SbNS [P21/c] | ML-r2SCAN+rVV10 | predicted band gap volume deformation potential 2.64 eV
Immm Rb2PtS2(011)/P21/c Pb2O3(10-1) interface | ML-r2SCAN+rVV10 | interface dipole -2.14 eV